Estimated by a model fitted to DFT

estimated HSE06 gives K on the Ga sublattice directly beside the N-on-O substitution in β-Ga2O3 a pair binding energy at total charge -3 of -1.38 eV. surrogate HSE06 predicts that substitutional Ga on the W site with C occupying one Se site as its nearest neighbour in bulk 2H-WSe2 has a binding energy (Fermi level at the conduction band's bottom) of -1.06 eV. surrogate HSE06 gives a complex of Li at a Ti site and substitutional N on the O sublattice in anatase TiO2 in I41/amd a binding energy (positive if they attract) (Li_Ti(-3) + N_O(-1) → Li_Ti–N_O(-4)) of -0.5 eV. ML-estimated DFT-HSE06 predicts that a pair made of a Ga substitutional on Si and a vanadium substitutional on Si in 4H-SiC has a binding energy for (Ga_Si–vanadium_Si)⁻ formed from Ga_Si⁻ + vanadium_Si⁰ (positive means attraction) of 0.13 eV. ML-HSE06 predicts that N at a site normally held by O in the first coordination shell of Lu at a site normally held by Hf in monoclinic HfO2 has a complex binding energy with E_F at the conduction band's bottom of -0.42 eV. ML-predicted HSE06 predicts that interstitial Cu adjacent to an extra Na atom between lattice sites in alpha-quartz SiO2 has a binding energy when E_F lies at the conduction band's bottom of -0.01 eV. ML-estimated HSE06 gives the Al_Hf-W_Zr complex in HfZrO4 in Pc (an ordered alloy) a fixed-charge binding energy (q = -4) of -0.17 eV. ML-predicted HSE06 gives tantalum substituting for zinc paired with interstitial potassium in zinc-blende ZnTe a binding energy (positive if they attract) (Ta_Zn(0) + K_i(+1) → Ta_Zn–K_i(+1)) of 0.19 eV. ML-estimated HSE06 predicts that the nearest-neighbour configuration of the Li-on-Al substitution and substitutional In on the Al site in wurtzite AlN has a stabilization energy of the pair in In_Al(0) + Li_Al(-1) → In_Al–Li_Al(-1) of 0.05 eV. ML-HSE06 gives the Cl-on-O substitution as a nearest neighbour of interstitial Zr in monoclinic ZrO2 a charge-conserving binding energy for Cl_O(+1) + Zr_i(+3) → Cl_O–Zr_i(+4) of -0.35 eV. ML-HSE06 predicts that B on Al's site next to Cl on O's site in α-Al2O3 in R-3c has a binding energy with the Fermi level at the conduction band's bottom of 2.48 eV. surrogate HSE06 predicts that B substituting for Ge next to a Si_i interstitial in zinc-blende SiGe (an ordered alloy) has a binding energy (positive if they attract) (B_Ge(-1) + Si_i(+2) → B_Ge–Si_i(+1)) of 1.28 eV.